Estimates for ideal, clean interfaces

formula, theory, remark, work of separation [J/m²]
R-3m PtCoO2(11-20)/Fm-3m RbCl(100) junction, ML-r²SCAN+rVV10, this method failed a lab check: work of separation, 0.66